Hf2 Li1 N3 in P63/mmc was studied in ML-r2SCAN, where its predicted band-gap energy equals 1.82 eV.
SiAlYOxNy glass (Si:Al:Y = 60:27:13, O:N = 53:47) was studied in ML-r2SCAN with HSE06's shift (remark: a learned potential made the glass; this method failed a lab check), where its predicted Tauc bandgap Eg equals 4.82 eV.
Within ML-r2SCAN, Hf0.43Ta0.22Zr0.21La0.14O2.04 glass (remark: a learned potential made the glass) is found to have an ε(0) of 21.0.
Within ML-r2SCAN+rVV10, B2 rubidium hydride is found to have a bulk modulus K of 15.7 GPa.
Within ML-r2SCAN, Al4 Y1 Zn2 in I4mm is found to have a modulus of elasticity in shear of 42.4 GPa.
Within ML-r2SCAN with hybrid band edges, a film of a-V0.8Sc0.2O2.3 on GaN (remark: a learned potential made the glass; this method failed a lab check) is found to have a conduction-edge offset (barrier for electrons) of 0.84 eV.
Ga and Sr on each other's sites in Sr2GaSbS5 in Cmc21 (charge: 0) was studied in ML-r2SCAN, where its formation energy of a pair of neighbouring anti-site defects equals 2.35 eV.
Within ML-r2SCAN+rVV10, the (001) surface of (NH4)2C4N12 in C2/m is found to have a surface energy per unit area of 0.19 J/m2.
amorphous Al61Si31Hf8 oxide was studied in ML-r2SCAN+rVV10 (remark: a learned potential made the glass), where its Young modulus equals 119 GPa.
amorphous Se51Mg37La12 oxynitride with 8% N was studied in ML-r2SCAN (remark: a learned potential made the glass), where its formation energy E_f equals -2.18 eV atom⁻¹.
Within ML-HSE06, Si on the Mg site in magnesium metasilicate in R-3 (remark: further charges may be stable) is found to have a (+/0) level relative to the valence band maximum of 5.71 eV.
Si on Ge's site in GeN2 in Pa-3 was studied in an ML model of the study of a defect (r2SCAN, against HSE06's band edges) (remark: further charges may be stable), where its mid-gap defect formation energy in the most favourable chemical-potential limit equals 0.12 eV.
Ag1 B4 Bi1 Ga4 S8 Te2 in P-1 was studied in ML-r2SCAN, where its bulk modulus K equals 27.4 GPa.
Within ML-r2SCAN, a neutral vacant Rh site in Al1 Pt1 Rh2 in Pmn21 (rhodium chemical potential at its upper limit) is found to have an energy of formation of 1.29 eV.
Gd1 Ge1 Ta1 in P4/nmm was studied in ML-r2SCAN, where its predicted band-gap energy equals 0.00 eV.
Within ML-r2SCAN+rVV10, Sb2 Sr2 Zn1 in Ibam is found to have a predicted band-gap energy of 0.47 eV.
a film of a-Zr0.9Hf0.1O2 on Si was studied in ML-r2SCAN with hybrid band edges (remark: a learned potential made the glass; this method failed a lab check), where its conduction-edge offset (barrier for electrons) equals 1.11 eV.
Within ML-r2SCAN+rVV10, W(110) on V2O5(001) (shcherbinaite structure) (remark: this method failed a lab check) is found to have an ideal work of separation (W_sep) of 2.53 J/m2.
Al1 P1 V1 in Pnma was studied in ML-r2SCAN (remark: without LO-TO splitting), where its maximum zone-center phonon frequency (no LO-TO splitting) equals 447 1/cm.
the Tl(10-10)/MoSSe monolayer (Se side down) junction was studied in ML-r2SCAN+rVV10, where its unrelaxed work of separation W_sep equals 0.41 J/m2.
Within ML-HSE06 on a learned potential's paths, O vacancy migration in Ca3 Hg1 Mo4 O16 in P-4 (ion charge: -2, path: the easiest) is found to have a migration energy of 0.69 eV.
CaVTeO6 in P-31c was studied in ML-r2SCAN (remark: without LO-TO splitting), where its maximum zone-center phonon frequency (no LO-TO splitting) equals 722 1/cm.
BaMgGa6 in P4/mmm was studied in ML-r2SCAN, where its bulk modulus K equals 53 GPa.
Zr0.23Te0.36Se0.06S0.35 glass was studied in ML-r2SCAN+rVV10 (remark: a learned potential made the glass), where its ΔEf equals -0.68 eV atom⁻¹.